Within ML-r²SCAN, Y₂SrSiO₃N₂ (No. 19) is found to have an electron Frohlich coupling of 2.69.
Sc2ZnTiO6 (P21/c) was studied in ML-r²SCAN, where its strongest infrared line's intensity equals 1597 km/mol.
Within ML-r²SCAN, Tl₃AsO₄ (No. 173) (temperature: 300 K) is found to have a lattice thermal conductivity (c) of 0.66 W/(m K).
PaCrO₆ (No. 5) was studied in ML-r2SCAN+rVV10 shifted to the HSE06 gap, where its birefringence at long wavelengths equals 0.172.
SnZnMn₃YO₈ (No. 123) was studied in ML-r2SCAN+U, where its vibrational free energy (100 K) equals 57.0 meV/atom.
Within ML-r²SCAN, Be₉ScSi₃ (No. 140) is found to have an interband ε2 (2 eV) of 20.7.
LiRbH₂Cl₄ (No. 97) was studied in ML-r2SCAN shifted to the HSE06 gap, where its direct absorption at 589 nm equals 0.0 per μm.
Pd₄Co₃Si₄ (No. 71) was studied in ML-r²SCAN, where its density equals 8.46 g/cm³.
Within ML-r²SCAN, UPdS₃ (No. 62) is found to have an absorption of a small sphere in water (700 to 1350 nm) of 3.08 μm²/μm³.
Within ML-r²SCAN, IrCo₅Fe₅La (No. 166) is found to have an absorption of a small sphere in water (700 to 1350 nm) of 4.26 μm²/μm³.
Within ML-r2SCAN+rVV10 with HSE06 band edges, ScAlCO(011̄2) [R3̄m] covered by MgO(100) [Fm3̄m] is found to have a conduction offset (film less substrate) of 1.58 eV.
Within ML-r²SCAN, Zr₂CaSr₃Ge₄ (No. 166) is found to have a bulk over shear modulus of 1.83.